Surrogate-model predictions

crystal & method & remark & interfacial work of separation [J m-2] \\
\hline
IrO2(110) [P4_2/mnm] on top of K2Se3(110) [Cmc2_1] & ML-r2SCAN+rVV10 & this method failed a lab check: work of separation & 1.18 \\
P-3m1 HfTe2(0001) on P6/mmm SrPd5(0001) & ML-r2SCAN+rVV10 & - & 1.44 \\
TaN(100) [Fm-3m] on top of Cu2CdSnS4(001) [I-42m] & ML-r2SCAN+rVV10 & this method failed a lab check: work of separation & 1.09 \\
Zr3Al3C5(0001) [P6_3/mmc] on top of CuS2(110) [Pa-3] & ML-r2SCAN+rVV10 & - & 2.29 \\
MoSi2(101) [I4/mmm] on top of TaRu(111) [P4/mmm] & ML-r2SCAN+rVV10 & - & 4.5 \\
Mo(110) [Im-3m] on top of HfZrO4(001) [P-1] [baddeleyite (001)] & ML-r2SCAN+rVV10 & this method failed a lab check: work of separation & 2.18 \\
Mg4Nb2O9(0001) [P-3c1] on top of CeO2(111) [Fm-3m] & ML-r2SCAN+rVV10 & - & 0.93 \\
ZrGe2(010) [Cmcm] on top of Ge(100) [Fd-3m] & ML-r2SCAN+rVV10 & this method failed a lab check: work of separation & 1.87 \\
Pm-3m ScPt3(111) on Pm-3n V3Si(111) & ML-r2SCAN+rVV10 & - & 4.23 \\
PtSe2(0001) [P-3m1] on top of Cu2CdGeTe4(001) [I-42m] & ML-r2SCAN+rVV10 & this method failed a lab check: work of separation & 0.38 \\
Ta2Ni(110) [I4/mcm] on top of Co2MnSn(100) [Fm-3m] & ML-r2SCAN+rVV10 & - & 5.21 \\
ZrSi2(021) [Cmcm] on top of La(100) [Fm-3m] & ML-r2SCAN+rVV10 & - & 2.77 \\
Bi2Ir2O7(111) [Fd-3m] on top of Cs2O(0001) [R-3m] & ML-r2SCAN+rVV10 & this method failed a lab check: work of separation & 0.81 \\
MoSi2(101) [I4/mmm] on top of Zr2Si(211) [I4/mcm] & ML-r2SCAN+rVV10 & - & 3.66 \\
Zr(0001) [P6_3/mmc] on top of Tb(0001) [P6_3/mmc] & ML-r2SCAN+rVV10 & - & 2.7 \\
Zr3AlN(021) [Cmcm] on top of PdSe2(001) [Pbca] & ML-r2SCAN+rVV10 & this method failed a lab check: work of separation & 2.75 \\
F-43m BN(110) on R-3m BaTiF6(10-10) & ML-r2SCAN+rVV10 & - & 0.41 \\
W-terminated W2B(001)–Fe(110) interface & ML-r2SCAN+rVV10 & this method has passed no lab check, and failed one on pairs that react & 5.65 \\
YSe(100) [Fm-3m] on top of ScRh3(110) [Pm-3m] & ML-r2SCAN+rVV10 & - & 2.61 \\
Y2C3(110) [I-43d] on top of Ni3S2(01-12) [R32] & ML-r2SCAN+rVV10 & - & 2.69 \\
NdTe(100) [Fm-3m] on top of ZrSe3(001) [P2_1/m] & ML-r2SCAN+rVV10 & this method failed a lab check: work of separation & 0.96 \\
IrGe(001) [Pnma] on top of Pt(110) [Fm-3m] & ML-r2SCAN+rVV10 & - & 3.54 \\
LaCd(100) [Pm-3m] on top of Ti2InN(0001) [P6_3/mmc] & ML-r2SCAN+rVV10 & - & 2.77 \\
Pm-3n Mo3Si(100) on P4/mmm CoPt(100) & ML-r2SCAN+rVV10 & - & 4.52 \\
Fm-3m Ir2P(111) on R-3m KLaTe2(10-14) & ML-r2SCAN+rVV10 & this method failed a lab check: work of separation & 1.34 \\
Nb3Au(110) [Pm-3n] on top of CaPtO3(110) [Cmcm] & ML-r2SCAN+rVV10 & this method failed a lab check: work of separation & 5.25 \\
FeAl6(001) [Cmcm] on top of SrMg2N2(0001) [P-3m1] & ML-r2SCAN+rVV10 & this method failed a lab check: work of separation & 2.02 \\
Pd4S(100) [P-42_1c] on top of NbRu(111) [P4/mmm] & ML-r2SCAN+rVV10 & - & 4.48 \\
Pt2Si(100) [I4/mmm] on top of MgAl2O4(100) [Fd-3m] & ML-r2SCAN+rVV10 & this method failed a lab check: work of separation & 1.5 \\
B-terminated AlB2(0001)–Ru(0001) interface & ML-r2SCAN+rVV10 & this method has passed no lab check, and failed one on pairs that react & 4.25 \\
Cmcm CaTi2O4(001) on Fm-3m Li3Sb(100) & ML-r2SCAN+rVV10 & this method failed a lab check: work of separation & 1.77 \\
Ti2AlC(0001) [P6_3/mmc] on top of Ta2N(10-10) [P-31m] & ML-r2SCAN+rVV10 & - & 4.23 \\